The numbers that follow are not calculations or measurements: all are machine-learned estimates of what the specified method would give. Some random noise has been added.

What does ML-predicted HSE06 hybrid DFT give for the binding energy (positive means attraction) for neutral pair from neutral constituents of Ta_i-Te_P in zinc-blende InP (F-43m, #216)? -0.4 eV.
Question: For Al on W's site next to interstitial Cr in 2H-WS2 (P63/mmc), what is the binding energy of the complex (neutral defects, energy cost of separating the pair) in ML-predicted HSE06 hybrid DFT? Answer: 1.9 eV.
Note on a complex of a nitrogen-for-oxygen substitution and interstitial sulfur (N_O–S_i) in baddeleyite (ZrO2): association energy (neutral pair from neutral constituents, > 0 is attractive) with ML-predicted HSE06 hybrid DFT is 1.41 eV.
The ML-predicted HSE06 hybrid DFT functional places the binding energy of the complex (energy released on pairing) for neutral defects for Ca incorporated on the W sublattice complexed with H incorporated on the Se sublattice in 2H-Se2W at 1.4 eV.
Here the neutral-pair binding energy (positive when the pair is more stable than its separate neutral parts) for an added Cu atom on top of the layer next to the N-on-S substitution in WS₂ monolayer is given by ML-predicted HSE06 hybrid DFT as 2.8 eV.
Within the ML-predicted HSE06 hybrid DFT approximation, the association energy (positive means attraction) for neutral pair from neutral constituents for the W–Ti complex (W_i–Ti_i) in alpha-Al2O3 (R-3c) takes the value 1.1 eV.
ML-predicted HSE06 hybrid DFT binding energy (positive if they attract) (between neutral defects) for a silicon-for-tungsten substitution next to a tungsten vacancy in 2H-tungsten(IV) selenide (P6₃/mmc, hexagonal): 0.4 eV.
With the ML-predicted HSE06 hybrid DFT functional, the binding energy of the complex for neutral pair from neutral constituents (energy cost of separating the pair) for a Cr–Ti defect pair (Cr<sub>i</sub>–Ti<sub>i</sub>) in zinc blende GaSb (F-43m, no. 216) works out to 2.1 eV.
The binding energy (positive if they attract) (between neutral defects) for Au(Si)-Cl(C) in 3C-SiC (F-43m, no. 216), according to ML-predicted HSE06 hybrid DFT, is 4.0 eV.
The ML-predicted HSE06 hybrid DFT number for the binding energy (positive if they attract) (between neutral defects) of the F–Ta complex (F_O–Ta_i) in α-quartz germanium oxide is about 0.3 eV.
We report the ML-predicted HSE06 hybrid DFT binding energy (positive if they attract) (between neutral defects) for a Hf-on-Zr substitution paired with a Zr vacancy in zircon-type ZrSiO4 as about -0.43 eV.
For the nearest-neighbour configuration of Mg at a site normally held by W and an added Fe atom on top of the layer in WSe₂ monolayer, we find the ML-predicted HSE06 hybrid DFT pair binding strength (energy by which the neutral pair lies below its separate neutral constituents) to be 2.4 eV.
The ML-predicted HSE06 hybrid DFT prediction for the binding energy E_b for neutral pair from neutral constituents (isolated defects minus complex) of a pair made of O substituting for Se and O substituting for Se in 2H-WSe2 (P6_3/mmc) is about -0.2 eV.
ML-predicted HSE06 hybrid DFT puts the binding energy (positive if they attract) (between neutral defects) for interstitial C next to interstitial Co in 2H-WS2 (P63/mmc) at 0.25 eV.
